Machine-learning estimates, not calculations

{"formula": "film of Pd3Sn(111) on fcc Co(111)", "xc": "ML-estimated r²SCAN+rVV10", "work of separation [J/m²]": 3.18}
{"formula": "film of Pt2Ge(10-10) on ScNbO4(010)", "xc": "ML-estimated r²SCAN+rVV10", "remark": "this method failed a lab check: work of separation", "work of separation [J/m²]": 0.86}
{"formula": "film of CuSe2(010) on Ni3Sn4(100)", "xc": "ML-estimated r²SCAN+rVV10", "work of separation [J/m²]": 1.75}
{"formula": "film of CaTiO3(001) on Bi2S3(100)", "xc": "ML-estimated r²SCAN+rVV10", "work of separation [J/m²]": 0.63}
{"formula": "film of NiSi2(111) on Cu3Al(100)", "xc": "ML-estimated r²SCAN+rVV10", "work of separation [J/m²]": 2.48}
{"formula": "Na(110) on Sr2TiO4(001) (K2NiF4 structure)", "xc": "ML-estimated r²SCAN+rVV10", "remark": "this method failed a lab check: a work of adhesion's change between two substrates", "work of separation [J/m²]": 0.5}
{"formula": "film of ScRh3(100) on FeS2(100)", "xc": "ML-estimated r²SCAN+rVV10", "remark": "this method failed a lab check: work of separation", "work of separation [J/m²]": 2.95}
{"formula": "film of Al(110) on PtIn2(111)", "xc": "ML-estimated r²SCAN+rVV10", "work of separation [J/m²]": 1.84}